At the ML-r²SCAN level, Mn₆WO₁₂ (space group R-3, no. 148) shows a distance to the next valence band of 0.006 eV.
According to ML-r2SCAN+rVV10, ThTl₂TeAu₂Br₉ (space group Cc, no. 9) has a distance to the next valence band of 0.019 eV.
At the ML-r2SCAN+rVV10 level, RbAg₃Ca₄F₁₂ (space group Im-3, no. 204) shows a distance to the next valence band of 0.000 eV.
At the ML-r2SCAN+rVV10 level, N₁₁H₂₁AlO₆ (space group P-1, no. 2) shows a distance to the next valence band of 0.097 eV.
At the ML-r2SCAN+rVV10 level, MgAl2S2Se2 (space group C2) shows a distance to the next valence band of 0.259 eV.
At the ML-r2SCAN+rVV10 level, C₁₆H₁₀ClBrO₂ (space group P-1, no. 2) shows a distance to the next valence band of 0.035 eV.
At the ML-r²SCAN level, K5SiP3 (space group P21/c) shows a distance to the next valence band of 0.001 eV.
According to ML-r²SCAN, NaSc(NH₂)₄ (space group Cc, no. 9) has a distance to the next valence band of 0.006 eV.
According to ML-r²SCAN, SrW₂O₄(PO₄)₂ (space group P2₁/c, no. 14) has a distance to the next valence band of 0.001 eV.
According to ML-r2SCAN+rVV10, K₄TbYAg₂Cl₁₂ (space group P4/nmm, no. 129) has a distance to the next valence band of 0.005 eV.
According to ML-r2SCAN+rVV10, H₁₈C₁₆N₅O₇F₇ (space group Fmm2, no. 42) has a distance to the next valence band of 0.010 eV.
At the ML-r2SCAN+rVV10 level, Ag₃TeSe₃H (space group P-3m1, no. 164) shows a distance to the next valence band of 0.188 eV.
At the ML-r2SCAN+rVV10 level, C₂₀H₁₄BaO₁₀ (space group P-1, no. 2) shows a distance to the next valence band of 0.019 eV.
According to ML-r2SCAN+rVV10, TlBiCu₂Cl₆ (space group R-3, no. 148) has a distance to the next valence band of 0.003 eV.
At the ML-r2SCAN+rVV10 level, Rb₂Mg₂BiAs (space group P4mm, no. 99) shows a distance to the next valence band of 0.000 eV.
At the ML-r2SCAN+rVV10 level, Ge₂HI₇ (space group P2₁/c, no. 14) shows a distance to the next valence band of 0.003 eV.